Hf3Te2(001) [I4/mmm] grown on FePt(100) [P4/mmm]
functional: ML-r2SCAN+rVV10
remark: this method failed a lab check
ideal work of separation (W_sep): 1.51 J/m²

AgYH(001) (P4/nmm, tetragonal)
functional: ML-r2SCAN
Ead of N using r²SCAN: -1.49 eV

Sc4SeS5 (P6_322, hexagonal), at 300 K
functional: ML-r2SCAN
κ_lat without phonon-isotope scattering: 4.3 W m⁻¹ K⁻¹

Ta4TiBa3O15 (Pc, monoclinic)
functional: ML-r2SCAN
heat of formation: -3.32 eV per atom

RbScTaS5 (Aem2)
functional: ML-HSE06
estimated band gap: 0.78 eV

GaMnNd3S7 (P6_3, hexagonal)
functional: ML-HSE06
remark: 4f levels left out
estimated band gap: 2.84 eV

Be2CdTe3(110) (Cmc2_1, orthorhombic)
functional: ML-r2SCAN+rVV10
ionisation energy: 5.64 eV

AgSiF6(102) (P-1, triclinic), from the bulk band edges
functional: ML-r2SCAN
ionisation energy: 9.29 eV

Al host with H solute at T = 850 K
functional: ML-r2SCAN
ΔG_seg (bulk → GB): -0.18 eV

Zr (zirconium) (P6/mmm, hexagonal), isolated S solute atom
functional: ML-r2SCAN
E_sol relative to the pure solute element: -1.43 eV

Zn3Y6GeO14 (Cm, monoclinic)
functional: ML-r2SCAN
remark: without LO-TO splitting
highest phonon wavenumber at q = 0 (without LO–TO splitting): 732 cm-1

BHgS2 (Pmc2_1, orthorhombic)
functional: ML-r2SCAN
remark: without LO-TO splitting
highest phonon wavenumber at q = 0 (without LO–TO splitting): 831 cm-1